At the ML-r²SCAN and r²SCAN+rVV10 level, trigonal BaCa2N2 [P-3m1] shows a clamped-ion dielectric permittivity ε(∞) of 6.1.
At the ML-r²SCAN+D3 level, amorphous Si5Ga5Te79Se11 (remark: a learned potential made the glass) shows an estimated Eg excluding tail states of 0.9 eV.
At the ML-r²SCAN+rVV10 level, monoclinic GaMoNbO7 [P21/c] shows a B0 of 90 GPa.
At the ML-r²SCAN+rVV10 level, a (100) slab of orthorhombic La2O3 [Fddd] shows a surface formation energy of 0.9 J m-2.
According to ML-r2SCAN meta-GGA, the Sr3Nb–amorphous Al2O3 interface (remark: a learned potential made the glass) has a W_sep (unrelaxed) of 2.6 J m-2.
According to ML-r²SCAN+rVV10, C22H27Br2AsSn [C2] has a mh* of 9 m0.
According to ML-HSE06 + spin-orbit coupling, the GaSb/In0.3125Al0.6875As0.125Sb0.875 heterojunction, pseudomorphic on GaSb(001) (remark: this method failed a lab check) has a CBO (In0.3125Al0.6875As0.125Sb0.875 − GaSb) of 0.5 eV.
At the ML-r²SCAN with hybrid band edges level, amorphous Sn0.7La0.3O1.85 on SiGe3 (remark: a learned potential made the glass; this method failed a lab check) shows a conduction-edge offset (Sn0.7La0.3O1.85 relative to SiGe3) of -0.1 eV.
At the ML-r2SCAN meta-GGA level, Ni3PtSb4 [P4/mmm] shows an intraband plasma energy at the r2SCAN level of 5.5 eV.
At the ML-r²SCAN+rVV10 level, amorphous InSbSe (atomic ratio In:Sb:Se = 4:16:80) (remark: a learned potential made the glass) shows a density of 4.8 g/cm3.
At the ML-HSE06 hybrid DFT level, rhombohedral MoO6Sr3 [R3] shows an estimated band gap of 4.0 eV.
According to ML-r²SCAN+rVV10, a (0001) slab of trigonal Mg2Tc [P-3m1] has a work function φ of 3.6 eV.